Surrogate-model predictions

When diffusing Hf interstitials, q = +4 in ZrO2 (space group P42/nmc) (tetragonal) is calculated with estimated r2SCAN, the kinetic barrier to long-range diffusion is 2.7 eV. We ran ML-HSE06 on an extra, interstitial Fe atom next to a Si_i interstitial in silicon (remark: shallow levels aren't counted) and found that its transition level above valence band (+1/0) is 0.44 eV. When Br at a site normally held by O as a nearest neighbour of Ga at a site normally held by O in α-Al2O3 is calculated with ML-predicted HSE06 (remark: shallow levels aren't counted), the -1/-3 charge-state transition energy above the VBM is 7.84 eV. When one Sr atom in place of a host Mo atom as a nearest neighbour of the C interstitial in molybdenite (MoS2) (space group P63/mmc) is calculated with ML-HSE06, the binding energy, neutral complex from neutral partners is 2.59 eV. When Ca on W's site next to La on W's site in 2H-WSe2 is calculated with ML-HSE06, the E_B (neutral) is 1.47 eV. We ran ML-estimated HSE06 on the La_B-V_B complex in h-BN (space group P63/mmc) and found that its complex binding energy for total charge -3 is 2.56 eV. We ran estimated HSE06 on an O interstitial beside N at an O site in α-quartz SiO2 (remark: shallow levels aren't counted) and found that its +1/0 charge-state transition energy above the VBM is 1.83 eV. We ran ML-HSE06 on one Ga atom in place of a host Ge atom immediately neighbouring substitutional Se on the O site in alpha-quartz GeO2 (space group P3121) and found that its binding energy (positive if they attract) (Ga_Ge(-1) + Se_O(+1) → Ga_Ge–Se_O(0)) is 1.61 eV. We ran ML-estimated HSE06 on a Li_i interstitial beside Be in place of one Si atom in 4H-SiC (space group P63mc) and found that its pair binding energy (Be_Si(-2) + Li_i(+1) → Be_Si–Li_i(-1)) is 2.1 eV. We ran surrogate HSE06 on a nearest-neighbor pair of interstitial iron and a Sn_Al substitution in wurtzite AlN (space group P63mc) and found that its binding energy for all-neutral constituents is 0.71 eV. We ran ML-HSE06 on Al on Hf's site next to W on Hf's site in HfZrO4 (space group Pc) (an ordered alloy) (remark: shallow levels aren't counted) and found that its transition level above valence band (-1/-2) is 4.85 eV. When interstitial Mo atoms, q = +2 in GaP (zinc-blende) is calculated with ML-estimated r2SCAN, the rate-limiting migration barrier is 1.15 eV. We ran estimated HSE06 on As replacing an Al atom next to Zr replacing a La atom in rhombohedral LaAlO3 (space group R-3c) (remark: shallow levels aren't counted) and found that its charge transition level (+1/-1) below the conduction band minimum is 0.79 eV. When Li on the Ga sublattice immediately neighbouring a single Nb atom replacing Ga in hexagonal GaN is calculated with estimated HSE06, the binding energy for E_F pinned at the conduction band's bottom is 0.81 eV. When a complex of Al substituting for Hf and a Li interstitial in HfO2 (space group Pca21) is calculated with ML-HSE06, the pair binding energy for a Fermi level at mid-gap is 0.95 eV. When the Ba_Ce-Ta_Ce pair in fluorite CeO2 is calculated with ML-HSE06 (remark: shallow levels aren't counted), the transition level above valence band (-1/-2) is 3.5 eV. When the B-on-Sn substitution in the first coordination shell of the Ga-on-O substitution in α-SnO (space group P4/nmm) is calculated with ML-predicted HSE06 (remark: shallow levels aren't counted), the +3/+2 ionization level above the VBM is 0.08 eV. We ran surrogate HSE06 on substitutional Mn on the Si site and Si at a site normally held by N side by side in β-Si3N4 (remark: shallow levels aren't counted) and found that its ε(-1/-2) referenced to the valence band edge is 4.74 eV. We ran ML-predicted HSE06 on a single In atom replacing Ge adjacent to a single Ge interstitial in germanium and found that its fixed-charge binding energy for In_Ge(-1) + Ge_i(+2) → In_Ge–Ge_i(+1) is 1.01 eV. When Sn substituting for C next to substitutional Zr on the C sublattice in diamond is calculated with estimated HSE06 (remark: shallow levels aren't counted), the energy of the +2/+1 transition above the valence band top is 0.41 eV. We ran estimated r2SCAN on the interstitial Pt atom in the +4 charge state in TiO2 (rutile) and found that its energy barrier for diffusion (excluding formation) is 1.59 eV. We ran estimated HSE06 on the first-neighbour pair formed by the Al_Zn substitutional defect and one Sb atom in place of a host In atom in InGaZnO4 (space group P2/m) (an ordered alloy) and found that its association energy for Al_Zn(+1) + Sb_In(+2) → Al_Zn–Sb_In(+3) is -0.6 eV. We ran ML-predicted HSE06 on a nearest-neighbor pair of a Fe_i interstitial and arsenic in place of one yttrium atom in C-type Y2O3 and found that its binding energy (positive if they attract) (As_Y(+2) + Fe_i(+2) → As_Y–Fe_i(+4)) is -0.23 eV. When Lu on interstitial sites [+3] in Y3Al5O12 (space group Ia-3d) (garnet) is calculated with ML-r2SCAN, the migration barrier is 1.33 eV. We ran estimated HSE06 on Fe on Zn's site next to interstitial O in wurtzite ZnO (space group P63mc) (remark: shallow levels aren't counted) and found that its ε(+2/+1) − E_V is 0.11 eV. When Se substituting for S next to B at a site normally held by W in bulk 2H-WS2 is calculated with estimated HSE06, the binding energy (positive if they attract) (B_W(-1) + Se_S(0) → B_W–Se_S(-1)) is 0.12 eV. When a nearest-neighbor pair of Cu in place of one In atom and Be on the In site in zinc-blende InP (space group F-43m) is calculated with surrogate HSE06, the reaction energy gain for Be_In(-1) + Cu_In(-2) → Be_In–Cu_In(-3) is -0.57 eV. We ran ML-estimated HSE06 on Nb substituting for Ga and Mg on the Ga sublattice on neighbouring sites in β-Ga2O3 (remark: shallow levels aren't counted) and found that its transition level below conduction band (0/-1) is 0.13 eV. When Mn migration by the interstitial mechanism in HfSiO4 (space group I41/amd) (zircon-type, charge +1) is calculated with surrogate r2SCAN, the hopping barrier for long-range diffusion is 0.57 eV. When the Te interstitial, q = 0 in MgO (space group Fm-3m) (rock-salt) is calculated with estimated HSE06, the diffusion barrier is 1.04 eV. When a complex of K on the Sn site and interstitial C in rutile SnO2 is calculated with ML-predicted HSE06 (remark: shallow levels aren't counted), the distance of the +3/+2 level below the conduction band is 2.42 eV. When a vacancy on the As site beside Ta in place of one Ga atom in zinc-blende GaAs (space group F-43m) is calculated with ML-estimated HSE06 (remark: shallow levels aren't counted), the 0/-1 level, VBM-referenced is 1.01 eV.